Surrogate-model predictions

[ML-estimated r2SCAN+rVV10] tetragonal Fe2B(001)/cubic Mo3Ge(110) stack: interfacial work of separation = 4.85 J/m^2
[ML-estimated r2SCAN+rVV10] Ag(001)/W-terminated CuAl2-type W2B(001) (remark: this method has passed no lab check, and failed one on pairs that react): interfacial work of separation = 3.3 J/m^2
[ML-estimated r2SCAN+rVV10] hexagonal YSi2(10-10)/hexagonal Pt2Si3(10-10) stack: interfacial work of separation = 1.96 J/m^2
[ML-estimated r2SCAN+rVV10] hexagonal Ru(0001)/cubic SiC2N4(100) stack (remark: this method failed a lab check: work of separation): interfacial work of separation = 1.15 J/m^2
[ML-estimated r2SCAN+rVV10] Pm-3m NdHg(110) on Fm-3m Na2Se(111) (remark: this method failed a lab check: work of separation): interfacial work of separation = 0.51 J/m^2
[ML-estimated r2SCAN+rVV10] cubic Nb3Pt(111)/rhombohedral PdCoO2(01-15) stack: interfacial work of separation = 4.42 J/m^2
[ML-estimated r2SCAN+rVV10] Co(0001)/ζ-Fe2N-type V2C(110) (remark: this method has passed no lab check, and failed one on pairs that react): interfacial work of separation = 4.15 J/m^2
[ML-estimated r2SCAN+rVV10] Pb(001)/orthorhombic perovskite-type CaSnO3(001) (remark: this method failed a lab check: a work of adhesion's change between two substrates): interfacial work of separation = 0.68 J/m^2
[ML-estimated r2SCAN+rVV10] cubic YSe(100)/orthorhombic In4Se3(010) stack (remark: this method failed a lab check: work of separation): interfacial work of separation = 0.6 J/m^2
[ML-estimated r2SCAN+rVV10] cubic Cu2O(110)/hexagonal Na3P(0001) stack: interfacial work of separation = 2.1 J/m^2
[ML-estimated r2SCAN+rVV10] cubic GaN(110)/orthorhombic MgB4(101) stack: interfacial work of separation = 2.59 J/m^2
[ML-estimated r2SCAN+rVV10] I-42d CuInS2(101) on Pnma Ca2SiO4(100): interfacial work of separation = 0.99 J/m^2